Estimates, from a fitted model

For each compound: ML-estimated highest zone-centre phonon frequency [cm⁻¹]; ML-estimated melting point [K]
Nb₂S₆Zn | 440 1368
Sr3Nb2FeO9 | 800 1954
Tl2H4PtN4 | 2400 640
GaP₀.₅₄Sb₀.₄₆ | 360 1151
Sr2ZnP2 | 290 1559
Ge₂S₅Sb₂ | 350 822
AuC₀.₉₂NO₀.₀₈ | 2300 618
Cs2NiP2 | 500 1052
Br₀.₃Cl₀.₇Li | 230 833
Pd₃Se₁₆Ta₄ | 280 1309
Si₀.₀₇P₀.₉₃ | 640 828
AsMg | 300 1315
La₃O₈ | 880 1708
Cs3PS4 | 590 997
Ge₂Ru (I4/mmm) | 310 1496
As₄BiHO₁₂ | 1400 1018
EuAlAsO | 540 1830
Mg₀.₉₇Cd₀.₀₃Si₂B₁₂ | 1000 1996
CaHF | 880 1420
Na₀.₅K₀.₅ZnSb | 200 960
anti-bixbyite triberyllium diphosphide | 680 1988
P₀.₃₁As₀.₆₉CrWO₇ | 1100 1409
AuLu₄Pt (P2/c) | 180 1714
Al1.72La0.28O3 | 890 1971
CoIr₂O₄ | 650 1816
Sr₀.₇Mn₀.₀₁Co₀.₃₅Ge₀.₉₆H₆O₆ | 3000 757
Cl₈EuGa₂ | 370 590
La2Ir2O7 (Fd-3m) | 640 1874
CaIr₀.₁Pt₀.₉O₃ | 660 1696
Ba₅Sb₂.₂₂P₀.₇₈ | 200 1513
yttrium ferroborate (YFe₃(BO₃)₄) | 1300 1490
Ag₅As₃Si (P2₁/c) | 340 937